Output of a DFT surrogate (not calculations)

Calculations on the interface of Hg0.25Cd0.6875Mg0.0625Se0.4375Te0.5625 with In0.125Al0.375Ga0.5Sb, (001) orientation, at the in-plane lattice constant of InAs with ML-HSE06 + SOC (remark: this method failed a lab check) yield a hole barrier from Hg0.25Cd0.6875Mg0.0625Se0.4375Te0.5625 into In0.125Al0.375Ga0.5Sb of -0.62 eV.

Calculations on In0.3125Al0.3125Ga0.375As0.3125Sb0.6875/AlP on In0.875Al0.125Sb(001) with ML-HSE06 + SOC (remark: this method failed a lab check) yield a hole barrier from In0.3125Al0.3125Ga0.375As0.3125Sb0.6875 into AlP of 0.50 eV.

With ML-HSE06 + SOC, we obtain for the interface of InAs with InSb0.1875As0.8125, (001) orientation, at the in-plane lattice constant of InP (remark: this method failed a lab check) a hole barrier from InAs into InAs0.8125Sb0.1875 of -0.26 eV.

Calculations on the interface of Ga0.5Al0.5Sb with Zn0.625Cd0.375S0.125Se0.875, (001) orientation, at the in-plane lattice constant of GaSb with ML-HSE06 + SOC (remark: this method failed a lab check) yield a hole barrier from Al0.5Ga0.5Sb into Zn0.625Cd0.375S0.125Se0.875 of 1.14 eV.